Machine-learning estimates for materials that may not exist (not simulated directly)

We ran ML-r2SCAN+U on MgMnGa2O6 [No. 146] and found that its valence-band separation Ev1 − Ev2 within the VBM spin channel is 0.01 eV.